an ML model of a dielectric-dependent hybrid with spin–orbit coupling gives the β-Al0.75In0.25GaO3/β-AlGaO3 heterojunction, (−201) orientation, at the in-plane lattice constant of β-Al0.5Ga1.5O3 (remark: this method failed a lab check) an electron barrier from the first layer into the second of 0.34 eV.
ML-DFT (r2SCAN) predicts that LaNi5Ge3 (P21/c) has a shear modulus of 51 GPa.
ML-DFT (r2SCAN) gives Ba6Ca26Al16Ag6Au3 (P3m1) a formation energy of -0.32 eV per atom.
ML-r2SCAN+rVV10 gives tetragonal CdSiAs2(110) grown on rhombohedral Sb2Te2Se(0001) (remark: this method failed a lab check) a work of separation of 0.24 J/m².
ML-DFT (r2SCAN) predicts that ErCl3 (Fd-3m) has an electron effective mass of 1.17 electron masses.
ML-r2SCAN+rVV10 with HSE06 band edges predicts that the MgSiN2(100)/Cu(001) interface has an electron barrier of 3.26 eV.
ML-r2SCAN+rVV10 predicts that a neutral yttrium vacancy defect in KAu2Y2 (P21/m) (Y-rich growth conditions) has a formation energy of 2.02 eV.
ML-DD-RSH-CAM predicts that a bismuth vacancy defect in MgBiIrS2 (Pca21) (remark: further charges may be stable) has a transition level above valence band (+1/0) of 0.38 eV.
ML-HSE06 with spin–orbit coupling predicts that GaP/InP on AlAs0.6875Sb0.3125(001) (remark: this method failed a lab check) has a hole barrier from the first layer into the second of 0.30 eV.
ML-DFT (r2SCAN) predicts that RuSiO4 (I-4) (300 K) has an isotopically pure lattice thermal conductivity of 7.3 W/(m K).
ML-DFT (r2SCAN) predicts that silicon dissolved at low concentration in Pd has a heat of solution from its element of -1.83 eV.
ML-DFT (r2SCAN) gives a-SiO2/(Ho,Ta)O_x/a-HfO2 (Ho:Ta = 75:25 in the interlayer) (remark: a learned potential made the glass; this method failed a lab check; the HfO2 is largely crystalline) a threshold shift of -0.235 V.